These calculated values have been blurred a little, so none is exact

θ-Al2O3 (space group C2/m), H at an interstitial site immediately neighbouring the Hf_Al substitutional defect by approximate HSE06 → ε(+2/0) − E_V 3.4 eV